# Learned estimates of DFT results for real and hypothetical materials (not simulated directly)

ML-HSE predicts that monoclinic Sc5VN6 [C2/m] has an estimated band-gap energy of 0.7 eV.